A fitted model's guesses.

Formula; Symmetry; Case; Theory; Remark; Result
CoSb; F-43m; (100) surface; ML-RPBE; -; RPBE adsorption energy of N 1.1 eV
BL Ag2BrF(H2O); -; -; ML-r²SCAN+rVV10; this method failed a lab check; work of separation 0.57 J/m²
SrY3Al8; R3m; -; ML-r²SCAN; -; elastic shear modulus 59 GPa
Rb4MoSe2S6; Pm; Y on Rb's site, in the growth that favours it most; ML-r²SCAN+rVV10 with HSE06 band edges; further charges may be stable; formation energy ΔE_f with the Fermi level at the center of the bandgap 2.4 eV
BaWO4(001) with an Ir(111) overlayer; -; -; ML-r²SCAN+rVV10; this method failed a lab check; work of separation 0.7 J/m²
P63/mmc Zr(10-10) on Fm-3m TiN(100); -; -; ML-r²SCAN+rVV10; this method failed a lab check; work of separation 2.9 J/m²
BaAg2S2; P-3m1; (0001) surface, from the bulk band edges; ML-HSE06; -; ionization potential (IP) 5.5 eV
MgAg5Sb; #123; -; ML-r²SCAN; -; elastic shear modulus 21 GPa
ZrRhP; #62; -; ML-vdW-DF-cx; -; formation energy -1.4 eV/atom
Ag2CuHg; #147; -; ML-r²SCAN; -; elastic shear modulus 22 GPa
YMn2Ga2C; #123; (113)-oriented surface; ML-r²SCAN; -; work function φ 4.0 eV
Co2Ni4Bi12Au3; #186; (10-11)-oriented surface; ML-r²SCAN; -; work function φ 4.2 eV
RbGd2H2S2; #166; neutral sulfur vacancy, S-rich conditions; ML-r²SCAN; -; defect formation energy 5.0 eV
Ba2GeSb4Se10; #135; tungsten on the antimony site; ML-r²SCAN+rVV10 with HSE06 band edges; further charges may be stable; charge-state transition level (-1/0) referenced to the VBM 1.0 eV
Cmcm LaRh(111) on Fm-3m CaSe(100); -; -; ML-r²SCAN+rVV10 with HSE06 band edges; this method failed a lab check; electron barrier height 0.6 eV
Ta2Se5; Pmmn; -; ML-r²SCAN+rVV10; -; bulk modulus B 41 GPa
Al7Ta16AsO48; #69; -; ML-r²SCAN; -; bulk modulus B 255 GPa
a-Ge53Sb24Te23; -; -; ML-r²SCAN+rVV10; a learned potential made the glass; dens. 5.6 g/cc
B2H16C25N2O4; #156; -; ML-r²SCAN+rVV10; -; elastic shear modulus 17 GPa
YNi3 deposited on BP(110); -; -; ML-r²SCAN; -; interface energy E_int 0.6 J/m²
NaGa5Te6; #107; -; ML-r²SCAN+rVV10; -; bulk modulus B 35 GPa
amorphous Si64Mg32Ni4 oxynitride with 45% N; -; -; ML-r²SCAN; a learned potential made the glass; DC dielectric constant 8
KAlTiO4; #5; -; ML-r²SCAN; without LO-TO splitting; highest phonon wavenumber at q = 0 (without LO–TO splitting) 948 cm^-1
Mg2NbIn5; #63; (001)-oriented surface; ML-RPBE; -; energy of adsorption of OH (GGA-RPBE) -0.5 eV